# ML estimates for possibly hypothetical materials (not simulated directly)

ML-r2SCAN+U run on FeP2O4 in #84 (remark: without LO-TO splitting) finished: top zone-centre optical mode = 1056 cm^-1